Neural-network predictions for real and hypothetical materials (not calculations).

## monoclinic Y$_{3}$CuAg (C2/m)
ML-DFT-r2SCAN results
unscreened plasma energy (minimum over polarisation directions): 1.89 eV

## tetragonal ZrIr$_{4}$Cu$_{2}$Ge (P4/mmm)
ML-DFT-r2SCAN results
unscreened plasma energy (minimum over polarisation directions): 3.87 eV

## tetragonal SrGaRh$_{3}$ (I4mm)
ML-DFT-r2SCAN results
unscreened plasma energy (minimum over polarisation directions): 2.18 eV

## orthorhombic AuCo$_{13}$ (Pbca)
ML-DFT-r2SCAN results
unscreened plasma energy (minimum over polarisation directions): 5.52 eV

## tetragonal LaNiPdSn$_{2}$ (P4/nmm)
ML-DFT-r2SCAN results
unscreened plasma energy (minimum over polarisation directions): 3.61 eV

## tetragonal BaYNiO$_{4}$ (I4mm)
ML-r2SCAN+U results
unscreened plasma energy (minimum over polarisation directions): 0.61 eV

## MoAgGe2 (Immm)
ML-DFT-r2SCAN results
unscreened plasma energy (minimum over polarisation directions): 2.63 eV

## Sc2MgGdO (P1)
ML-DFT-r2SCAN results
unscreened plasma energy (minimum over polarisation directions): 1.44 eV

## trigonal Sn$_{24}$BiSb$_{7}$Te$_{16}$ (P$\bar{3}$m1)
ML-r2SCAN+rVV10 results
unscreened plasma energy (minimum over polarisation directions): 1.96 eV

## trigonal Ba$_{2}$SnAs$_{2}$PPt$_{9}$ (P$\bar{3}$m1)
ML-DFT-r2SCAN results
unscreened plasma energy (minimum over polarisation directions): 1.81 eV

## monoclinic La$_{4}$AsPTe$_{2}$ (P2/m)
ML-r2SCAN+rVV10 results
unscreened plasma energy (minimum over polarisation directions): 2.91 eV

## YPtIn (P-62m)
ML-DFT-r2SCAN results
unscreened plasma energy (minimum over polarisation directions): 3.21 eV

## orthorhombic Ba$_{2}$AuSi (Cmcm)
ML-DFT-r2SCAN results
unscreened plasma energy (minimum over polarisation directions): 1.27 eV

## tetragonal Cu$_{3}$Au$_{4}$Zn (I4/mmm)
ML-DFT-r2SCAN results
unscreened plasma energy (minimum over polarisation directions): 8.21 eV

## orthorhombic Zr$_{4}$TiAl$_{3}$ (Pmma)
ML-DFT-r2SCAN results
unscreened plasma energy (minimum over polarisation directions): 1.97 eV

## monoclinic Ti$_{4}$As$_{4}$Mo$_{3}$ (C2/m)
ML-DFT-r2SCAN results
unscreened plasma energy (minimum over polarisation directions): 2.05 eV

## tetragonal Sc$_{2}$Al$_{2}$Ge$_{2}$C (I4/mmm)
ML-DFT-r2SCAN results
unscreened plasma energy (minimum over polarisation directions): 2.27 eV

## monoclinic LaAl$_{3}$Pt (P2$_{1}$/m)
ML-DFT-r2SCAN results
unscreened plasma energy (minimum over polarisation directions): 3.18 eV

## Ti5TaIn4 (P4/mmm)
ML-DFT-r2SCAN results
unscreened plasma energy (minimum over polarisation directions): 0.94 eV

## tetragonal Er$_{5}$Rh$_{2}$Ag (I4/mcm)
ML-DFT-r2SCAN results
unscreened plasma energy (minimum over polarisation directions): 2.21 eV

## tetragonal CrPd$_{6}$Au$_{2}$ (P4$_{2}$/mnm)
ML-DFT-r2SCAN results
unscreened plasma energy (minimum over polarisation directions): 3.67 eV

## rhombohedral Sn$_{2}$WCo$_{3}$ (R$\bar{3}$m)
ML-DFT-r2SCAN results
unscreened plasma energy (minimum over polarisation directions): 2.34 eV

## rhombohedral Te$_{4}$Ni$_{2}$MnGa (R$\bar{3}$m)
ML-DFT-r2SCAN results
unscreened plasma energy (minimum over polarisation directions): 2.47 eV

## orthorhombic PdAu$_{4}$Al (Cmmm)
ML-DFT-r2SCAN results
unscreened plasma energy (minimum over polarisation directions): 6.31 eV